Estimates, from a fitted model

For each compound: ML-estimated compression modulus [GPa]; ML-estimated atomic volume Ω [Å³]; ML-estimated thermal conductivity k [W/(m K)]; ML-estimated highest optical phonon frequency [cm⁻¹]; ML-estimated linear thermal expansion coefficient [10⁻⁶/K]
Sr₂CdReS₆, 58 22.7 1.03 420 12.5
CeCo0.3Ni0.7C2, 142 13.17 4.30 1100 9.6
Ni₅Ir, 216 11.54 61 280 11.2
Ba₇Te₃O₄, 42.4 30.2 2.07 380 15.5
Al4SiSn4, 59 23.9 13.5 340 12.1
cobalt monofluoride (CoF) (Fm3̄m, #225), 110 11.29 11.9 300 13.6
Ru₆ON₄, 305 10.48 19.7 700 7.2
EuFe₂Sb₀.₈₃P₁.₁₇ (I4/mmm, #139), 49.8 18.34 3.11 370 14.6